Rough figures, taken from calculations and perturbed at random

approximate HSE06 gives a complex of a Ga_In substitution and zirconium replacing an indium atom in bixbyite In2O3 a binding energy of the +1 complex of 0.26 eV. approximate HSE06 predicts that the Al-on-Si substitution next to Al substituting for Si in alpha-quartz SiO2 [P3221] has a binding energy when E_F lies at the valence band's top of -0.05 eV. approximate HSE06 predicts that a complex of a Si_C substitution and a H_i interstitial in 4H-SiC has a stabilization energy of the pair in Si_C(0) + H_i(+1) → Si_C–H_i(+1) of 1.03 eV. approximate HSE06 gives Ge at a Zr site next to Nb at a Zr site in monoclinic ZrO2 a binding energy of the complex formed via Ge_Zr(-2) + Nb_Zr(+1) → Ge_Zr–Nb_Zr(-1) of 0.57 eV. approximate HSE06 predicts that N on C's site next to S on C's site in C [Fd-3m] (remark: N_C–S_C(-1) has rearranged away from the named sites) has a binding energy (attraction positive) for N_C(-1) + S_C(0) → N_C–S_C(-1) of 3.22 eV. approximate HSE06 gives a complex of phosphorus substituting for nitrogen and a N_i interstitial in wurtzite GaN [P63mc] (remark: P_N–N_i(+3) has rearranged away from the named sites) a binding energy of the +3 complex of 2.95 eV. approximate HSE06 predicts that Lu on Hf's site next to a vacancy of O in monoclinic HfO2 [P21/c] has a binding energy for Lu_Hf(-1) + v_O(+2) → Lu_Hf–v_O(+1) of 0.64 eV. approximate HSE06 predicts that Ga substituting for Cd as a nearest neighbour of the Cd vacancy in zinc-blende CdTe [F-43m] has a binding energy when E_F lies at the valence band's top of 0.16 eV.